Surrogate-model predictions

When a HoN(100) (Fm-3m)/Sr3SiO(100) (Pnma) stack is calculated with estimated r2SCAN+rVV10, the work of interfacial separation is 0.83 J m-2. We ran estimated r2SCAN+rVV10 on a Pd16S7(110) (I-43m)/C(110) (Fd-3m) stack (remark: this method failed a lab check: work of separation) and found that its work of interfacial separation is 3.41 J m-2. We ran estimated r2SCAN+rVV10 on a Nb2GaC(0001) (P63/mmc)/OsSb2(010) (Pnnm) stack (remark: this method failed a lab check: work of separation) and found that its work of interfacial separation is 3.24 J m-2. When Ce(001) on C-ended Ti3AlC(111) (antiperovskite structure) is calculated with estimated r2SCAN+rVV10 (remark: this method has passed no lab check, and failed one on pairs that react), the work of separation (WoS) is 3.44 J m-2.